Output of a DFT surrogate:

| Formula | Symmetry | System | Theory | Remark | Result |
|---|---|---|---|---|---|
| crystalline TcN/a-Al$_2$O$_3$, with 2 O/nm² at the interface | - | - | ML-r2SCAN | a learned potential made the glass | work of adhesion W$_{ad}$ for rigid separation 2.32 J/m2 |
| α-CaF$_2$(110)/hexagonal WSe$_2$(0001) stack | - | - | ML-r²SCAN+rVV10 with HSE06 band edges | - | valence band offset ΔE$_v$ (positive if lower in WSe$_2$) -3.87 eV |
| TiAl in contact with Ga$_2$AsSb(001) | - | - | ML-r2SCAN | - | interfacial energy γ 0.47 J/m2 |
| Y4MnCoGe4 | P21/m | - | ML-r2SCAN | - | G 58 GPa |
| In$_4$Mg$_2$HfNa(101) | Cmmm | - | ML-RPBE | - | energy of nitrogen adsorption with the revised Perdew–Burke–Ernzerhof (RPBE) functional -1.06 eV |
| Li$_2$O$_2$ (lithium peroxide) | P$\bar{6}$ | - | ML-HSE06, on the structure from r²SCAN | - | HSE06 electronic dielectric constant 2.61 |
| Pm-3m LuMg(111) on P-3m1 Ba5Nb4O15(0001) | - | - | ML-r²SCAN+rVV10 with HSE06 band edges | this method failed a lab check | electron injection barrier 0.49 eV |
| interface of GaSb with In$_{0.3125}$Ga$_{0.6875}$As$_{0.5625}$Sb$_{0.4375}$, strained to AlP$_{0.125}$Sb$_{0.875}$ (110) | - | - | ML-HSE06 + spin-orbit coupling | this method failed a lab check | valence band offset ΔE$_v$ (positive if lower in In$_{0.3125}$Ga$_{0.6875}$As$_{0.5625}$Sb$_{0.4375}$) 0.26 eV |
| In$_7$Mg$_{16}$AlP$_8$N$_{32}$ | Cm | - | ML-r²SCANh | - | E$_f$ -0.87 eV atom⁻¹ |
| Ca$_9$HCo$_5$V$_5$O$_{20}$ | Pc | - | ML-r²SCAN+U | - | E$_f$ -2.49 eV atom⁻¹ |
| KTaS2 | P63/mmc | temperature: 300 | ML-r²SCAN+rVV10 | - | isotopically pure average lattice thermal conductivity at room temperature (r2SCAN, BTE) 16.0 W m⁻¹ K⁻¹ |
| Ta$_4$Ca$_3$SrO$_{14}$ | Cmcm | - | ML-r²SCANh | - | electronic dielectric constant 4.10 |
| Zr$_5$Sc$_2$O$_{13}$ | P$\bar{1}$ | - | ML-HSE06 | - | electronic dielectric constant 4.42 |
| Ni(111) on Na2O(111) (antifluorite structure) | - | - | ML-r²SCAN+rVV10 with HSE06 band edges | - | electron injection barrier 2.52 eV |
| Lu on AlN(000-1) | - | - | ML-r2SCAN | - | interfacial energy γ 0.03 J/m2 |
| a-Si-Mg-O-N (cation ratio Si:Mg = 64:36, N/(N+O) = 0.08) | - | - | ML-HSE06 | a learned potential made the glass | predicted E$_g$ including tail states 4.80 eV |